LaGeAuN2O2 in C2/c, #15 by ML-DFT (r2SCAN) => strongest infrared line 686 cm-1
Ti5Bi5S2 in C2/m by ML-r²SCAN+rVV10 => formation energy with spin-orbit coupling -0.6 eV/atom
K3In2Bi3TeS6 in C2/m by ML-DFT (r2SCAN) => formation energy with spin-orbit coupling -0.8 eV/atom
MgHgO2 in R-3m, #166, nickel incorporated on the magnesium sublattice by ML-r²SCAN, against HSE06's band edges => defect's deepest level, from the nearer band edge 0.9 eV